According to ML-DFT-r2SCAN, Ti4V2W5 (P-1) has a plasma frequency of 3.6 eV. According to ML-r2SCAN+rVV10 with HSE06 band edges, a PbSe(110) [Fm-3m]/ZnSb(100) [Pbca] stack has a barrier height for holes going from PbSe to ZnSb of -0.4 eV. According to ML-DFT-r2SCAN, InMo<sub>2</sub>Cr (P4mm) has an estimated E<sub>gap</sub> of 0.0 eV. At the ML-r2SCAN+rVV10 level, Sn(100) bonded to baddeleyite-structured ZrO<sub>2</sub>(001) (remark: this method failed a lab check) shows an interfacial work of separation of 0.6 J/m². According to ML-DFT-r2SCAN, Hf3WN6 (Cmc21) has a bulk modulus B<sub>0</sub> of 205 GPa. At the ML-DFT-HSE06 level, a (100)-oriented surface of NiOH·4H<sub>2</sub>O (P2<sub>1</sub>/c) (from the bulk band edges) shows a VBM depth below vacuum of 5.5 eV. According to ML-r2SCAN+rVV10 with HSE06 band edges, monolayer InSe contacted by CoSi<sub>2</sub>(110) (remark: this method failed a lab check) has an n-type barrier height of 0.5 eV. According to ML-DFT-r2SCAN, NaNbS3 (Amm2) has an effective hole mass of 0.7 m_e. According to ML-r2SCAN with HSE06 band edges, a NiSb<sub>2</sub> contact on α-Ga<sub>2</sub>O<sub>3</sub>(0001) (remark: this method failed a lab check) has an n-type barrier height of 1.8 eV. According to ML-DFT-r2SCAN, La<sub>6</sub>Ce<sub>3</sub>N<sub>10</sub> (R-3m) (remark: without LO-TO splitting) has an ω<sub>max</sub>(Γ) of 547 cm^-1. At the ML-DFT-r2SCAN level, crystalline Ti3TaC4 on amorphous HfO2 with 2 O/nm² between them (remark: a learned potential made the glass; this method failed a lab check) shows a metal gate effective work function of 5.3 eV. At the ML-PBEsol+U level, GdRhTiO<sub>5</sub> (P1) (remark: without LO-TO splitting) shows an ω<sub>max</sub>(Γ) of 742 cm^-1. At the ML-r2SCAN+U level, MnFeGeF<sub>6</sub> (Ima2) shows a rigidity modulus of 15 GPa. At the ML-r2SCAN with HSE06 band edges level, a BeCu contact on 3C-SiC(100) (remark: this method failed a lab check) shows an n-type barrier height of 0.4 eV. At the ML-r2SCAN+rVV10 level, Y<sub>4</sub>RuTe<sub>3</sub> (P-42m) shows a plasma frequency of 2.0 eV. According to ML-r2SCAN+U, CaCo<sub>7</sub>In<sub>16</sub>O<sub>32</sub> (P-43m) has an E<sub>form</sub> of -1.8 eV atom⁻¹. At the ML-DFT-r2SCAN level, Zn3Be2O5 (R3m) shows an electron effective mass of 0.4 m_e. According to ML-DFT-HSE06, interstitial H in ScVO4 (Cmcm) (remark: further charges may be stable) has a transition level ε(+1/0) measured from the VBM of 3.1 eV. According to ML-r2SCAN+rVV10, monolayer α-In<sub>2</sub>Se<sub>3</sub> (octahedral In down) contacted by CoSi<sub>2</sub>(110) has a rigid work of separation of 2.0 J/m². At the ML-DFT-r2SCAN level, VFe<sub>2</sub>Pd<sub>6</sub> (Fmmm) shows a plasma frequency of 4.6 eV. At the ML-DFT-HSE06 level, interstitial Zn in ZnGeSiO5 (C2/c) (remark: further charges may be stable) shows a transition level ε(+1/0) measured from the VBM of 4.6 eV. According to ML-r2SCAN+U, Li2SnTeO6 (P1) (remark: without LO-TO splitting) has an ω<sub>max</sub>(Γ) of 763 cm^-1. At the ML-DFT-r2SCAN level, a (131)-oriented surface of LaNdFe<sub>3</sub> (Cmc2<sub>1</sub>) shows a surface energy γ of 1.1 J/m². According to ML-BEEF-vdW, on RPBE's structures, the (010) surface of Sc2Ti6WN9 (P1) has a BEEF-vdW oxygen adsorption energy E<sub>ads</sub> of -1.3 eV.